Neural-network predictions for real and hypothetical materials (not simulated directly)

ML-r²SCAN+rVV10 shifted to the HSE06 gap run on C₉H₄Ag₂N₂Hf₃ (#15) finished: α at 589 nm (direct transitions only) = 0 per μm
ML-r²SCAN+rVV10 and r²SCAN run on ReTcS₄ (#35) finished: mean LO phonon frequency ω_LO = 41 meV
ML-r²SCAN+rVV10 run on LaZnInTe4 (I-4) finished: estimated minimum direct energy gap = 1.3 eV
ML-DFT-r2SCAN run on Co₃CuNi₂Ge₆ (#19) finished: estimated band gap with SOC = 0.0 eV
ML-DFT-r2SCAN run on V2FeCu4Ni10Pd7 (P4/mmm) finished: single-crystal elastic constant C66 = 106 GPa
ML-DFT-r2SCAN run on Fr₂KTlF₄ (#10) finished: energy spacing of the two uppermost valence bands = 1.25 eV
ML-DFT-r2SCAN run on BaNiGa (Pnma) finished: absorptive part ε_2 of the complex permittivity for 633 nm light = 13
ML-DFT-r2SCAN run on Hf₆ZnBi₂ (#189) finished: density of states at the Fermi level with spin-orbit coupling = 0.42 per eV per atom